According to ML-HSE06 + SOC, the interface of In0.5625Ga0.4375As with CdS0.8125Se0.1875 grown on ZnSe(001) (remark: this method failed a lab check) has a ΔEc (CdS0.8125Se0.1875 relative to In0.5625Ga0.4375As) of -0.14 eV.

According to ML-HSE06 + SOC, the interface of Hg0.375Mg0.625Te with Hg0.375Mg0.625S0.4375Te0.5625 grown on InSb(001) (remark: this method failed a lab check) has a ΔEc (Hg0.375Mg0.625S0.4375Te0.5625 relative to Hg0.375Mg0.625Te) of -0.29 eV.

At the ML-HSE06 + SOC level, In0.75Ga0.25P/Al0.25Ga0.75As0.875P0.125 on Cd0.625Mg0.375S(110) (remark: this method failed a lab check) shows a ΔEc (Al0.25Ga0.75As0.875P0.125 relative to In0.75Ga0.25P) of 0.10 eV.

At the ML-HSE06 + SOC level, the interface of Al0.1875Ga0.8125As0.4375P0.5625 with In0.375Ga0.625P grown on GaAs(001) (remark: this method failed a lab check) shows a ΔEc (In0.375Ga0.625P relative to Al0.1875Ga0.8125As0.4375P0.5625) of 0.01 eV.

According to ML-HSE06 + SOC, the interface of Si0.28125Ge0.71875 with Si0.75Ge0.25 grown on Si0.5Ge0.5(001) (remark: this method failed a lab check) has a ΔEc (Si0.75Ge0.25 relative to Si0.28125Ge0.71875) of -0.37 eV.

According to ML-HSE06 + SOC, AlAs0.875Sb0.125/Al0.1875Ga0.8125As0.8125P0.1875 on GaAs(110) (remark: this method failed a lab check) has a ΔEc (Al0.1875Ga0.8125As0.8125P0.1875 relative to AlAs0.875Sb0.125) of 0.19 eV.

According to ML-HSE06 + SOC, the interface of In0.375Ga0.625As with In0.625Al0.375P grown on In0.375Al0.625As(001) (remark: this method failed a lab check) has a ΔEc (In0.625Al0.375P relative to In0.375Ga0.625As) of 0.76 eV.

At the ML-HSE06 + SOC level, the interface of InAs with In0.625Al0.375As0.8125Sb0.1875 grown on InAs(001) (remark: this method failed a lab check) shows a ΔEc (In0.625Al0.375As0.8125Sb0.1875 relative to InAs) of 0.49 eV.

At the ML-HSE06 + SOC level, the interface of AlAs0.4375P0.5625 with In0.875Ga0.125As0.8125P0.1875 grown on AlP(001) (remark: this method failed a lab check) shows a ΔEc (In0.875Ga0.125As0.8125P0.1875 relative to AlAs0.4375P0.5625) of -0.29 eV.

At the ML-HSE06 + SOC level, the interface of InAs with In0.5Al0.5As grown on In0.875Al0.125As(001) (remark: this method failed a lab check) shows a ΔEc (In0.5Al0.5As relative to InAs) of 0.64 eV.

According to ML-HSE06 + SOC, the interface of Al0.5Ga0.5Sb with Hg0.5Zn0.1875Cd0.3125Se grown on InP(001) (remark: this method failed a lab check) has a ΔEc (Hg0.5Zn0.1875Cd0.3125Se relative to Al0.5Ga0.5Sb) of -1.30 eV.

According to ML-HSE06 + SOC, the interface of GaAs0.0625Sb0.9375 with AlAs0.6875Sb0.3125 grown on GaAs(001) (remark: this method failed a lab check) has a ΔEc (AlAs0.6875Sb0.3125 relative to GaAs0.0625Sb0.9375) of -0.17 eV.

According to ML-HSE06 + SOC, the interface of Ge with Ge grown on Si0.9375Ge0.0625(001) (remark: this method failed a lab check) has a ΔEc (second layer relative to the first layer) of -0.01 eV.

According to ML-HSE06 + SOC, the interface of ZnS0.0625Se0.8125Te0.125 with CdS grown on GaAs(110) (remark: this method failed a lab check) has a ΔEc (CdS relative to ZnS0.0625Se0.8125Te0.125) of -0.72 eV.

At the ML-HSE06 + SOC level, the interface of InAs0.5P0.5 with In0.8125Al0.1875As grown on InAs(001) (remark: this method failed a lab check) shows a ΔEc (In0.8125Al0.1875As relative to InAs0.5P0.5) of 0.01 eV.

At the ML-HSE06 + SOC level, the interface of InAs with In0.0625Al0.4375Ga0.5Sb grown on AlSb(110) (remark: this method failed a lab check) shows a ΔEc (In0.0625Al0.4375Ga0.5Sb relative to InAs) of 1.33 eV.

At the ML-HSE06 + SOC level, the interface of GaP with In0.5Al0.5As0.5Sb0.5 grown on InAs(001) (remark: this method failed a lab check) shows a ΔEc (In0.5Al0.5As0.5Sb0.5 relative to GaP) of 0.61 eV.

At the ML-HSE06 + SOC level, Al0.5Ga0.5As/GaAs0.8125P0.1875 on GaAs(001) (remark: this method failed a lab check) shows a ΔEc (GaAs0.8125P0.1875 relative to Al0.5Ga0.5As) of -0.26 eV.

According to ML-HSE06 + SOC, MgS0.375Te0.625/In0.6875Al0.3125As0.75Sb0.25 on Zn0.375Cd0.625Te(001) (remark: this method failed a lab check) has a ΔEc (In0.6875Al0.3125As0.75Sb0.25 relative to MgS0.375Te0.625) of -1.21 eV.

According to ML-HSE06 + SOC, the interface of AlAs with ZnTe grown on GaSb(110) (remark: this method failed a lab check) has a ΔEc (ZnTe relative to AlAs) of 0.77 eV.

At the ML-HSE06 + SOC level, the interface of In0.125Al0.75Ga0.125As with In0.1875Ga0.8125As0.25Sb0.75 grown on GaAs(001) (remark: this method failed a lab check) shows a ΔEc (In0.1875Ga0.8125As0.25Sb0.75 relative to In0.125Al0.75Ga0.125As) of -0.16 eV.

According to ML-HSE06 + SOC, the interface of Al0.5625Ga0.4375N with In0.0625Al0.9375N grown on In0.125Al0.875N(10−10) (remark: this method failed a lab check) has a ΔEc (In0.0625Al0.9375N relative to Al0.5625Ga0.4375N) of 0.22 eV.

At the ML-HSE06 + SOC level, the interface of In0.875Ga0.125As with MgS grown on In0.75Ga0.25P(001) (remark: this method failed a lab check) shows a ΔEc (MgS relative to In0.875Ga0.125As) of 1.28 eV.

According to ML-HSE06 + SOC, GaAs0.9375P0.0625/GaAs on GaAs(110) (remark: this method failed a lab check) has a ΔEc (GaAs relative to GaAs0.9375P0.0625) of -0.01 eV.

At the ML-HSE06 + SOC level, the interface of Al0.25Ga0.75As0.3125P0.6875 with Zn0.5Cd0.5S grown on GaAs(110) (remark: this method failed a lab check) shows a ΔEc (Zn0.5Cd0.5S relative to Al0.25Ga0.75As0.3125P0.6875) of -0.56 eV.

According to ML-HSE06 + SOC, Zn0.0625Cd0.9375Se/Hg0.1875Cd0.125Mg0.6875Se on Ge(001) (remark: this method failed a lab check) has a ΔEc (Hg0.1875Cd0.125Mg0.6875Se relative to Zn0.0625Cd0.9375Se) of 0.45 eV.

According to ML-HSE06 + SOC, the interface of In0.1875Al0.0625Ga0.75As with Si0.09375Ge0.90625 grown on Ge(001) (remark: this method failed a lab check) has a ΔEc (Si0.09375Ge0.90625 relative to In0.1875Al0.0625Ga0.75As) of 0.14 eV.

According to ML-HSE06 + SOC, In0.1875Ga0.8125As0.5625P0.4375/Si0.25Ge0.75 on Si(110) (remark: this method failed a lab check) has a ΔEc (Si0.25Ge0.75 relative to In0.1875Ga0.8125As0.5625P0.4375) of -0.17 eV.

According to ML-HSE06 + SOC, the interface of In0.6875Al0.3125P with In0.5Ga0.5As0.0625P0.9375 grown on In0.375Ga0.625As(001) (remark: this method failed a lab check) has a ΔEc (In0.5Ga0.5As0.0625P0.9375 relative to In0.6875Al0.3125P) of -0.24 eV.

At the ML-HSE06 + SOC level, In0.9375Al0.0625As/GaAs0.0625Sb0.9375 on InP(001) (remark: this method failed a lab check) shows a ΔEc (GaAs0.0625Sb0.9375 relative to In0.9375Al0.0625As) of 0.91 eV.

At the ML-HSE06 + SOC level, InAs0.8125Sb0.1875/In0.9375Al0.0625As0.625P0.375 on InAs(110) (remark: this method failed a lab check) shows a ΔEc (In0.9375Al0.0625As0.625P0.375 relative to InAs0.8125Sb0.1875) of 0.09 eV.

According to ML-HSE06 + SOC, the interface of AlAs0.875P0.125 with In0.3125Al0.1875Ga0.5P grown on Ge(110) (remark: this method failed a lab check) has a ΔEc (In0.3125Al0.1875Ga0.5P relative to AlAs0.875P0.125) of 0.23 eV.